Surrogate-model predictions

[ML-predicted HSE06] zinc-blende SiGe, As substitutional on Ge paired with a S substitutional on Ge (AsGe–SGe), ordered alloy structure: E_bind (As_Ge^{+1} + S_Ge^{+1} ⇌ (As_Ge-S_Ge)^{+2}, positive means attraction) = -0.13 eV
[ML-HSE06] sinoite (Si2N2O), Al substitutional on Si paired with a Ti substitutional on Si (AlSi–TiSi): E_bind (neutral defects, positive means attraction) = 0.22 eV
[ML-estimated HSE06] CaF2 [Fm-3m], C on Ca's site next to N on F's site: E_bind (C_Ca^{+2} + N_F^{+3} ⇌ (C_Ca-N_F)^{+5}, positive means attraction) = 0.2 eV
[ML-predicted HSE06] HfSiO4 [I41/amd], Mo on Si's site next to a vacancy of Si: E_bind (Mo_Si^{+2} + V_Si^{0} ⇌ (Mo_Si-V_Si)^{+2}, positive means attraction) = 0.33 eV